{"formula": "I41md TaP(001) on Cmc21 Si2N2O(110)", "xc": "ML-r²SCAN+rVV10 with HSE06 band edges", "remark": "this method failed a lab check", "electron barrier [eV]": 3.42}